Q: What does ML-DFT (r2SCAN) give for Pd4Sr3Zn (space group I4/mmm)?
A: The predicted bandgap energy is 0.00 eV.

Q: What does ML-DFT (r2SCAN) give for tetragonal Pt4LaSrSi4 (space group P4/mmm, #123)?
A: The predicted bandgap energy is 0.00 eV.

Task: estimate the ML-r2SCAN+rVV10 result for amorphous Si54C31H15 at 2.174 g/cm³ (remark: a learned potential made the glass).
Answer: tensile modulus 121 GPa

Q: What does ML-r2SCAN+rVV10 with HSE06 band edges give for a Ga self-interstitial (Ga_{i}) in tetragonal Cr3GaS6 (space group I41/amd, #141) (remark: further charges may be stable)?
A: The (0/+1) defect level above the top of the valence band is 1.64 eV.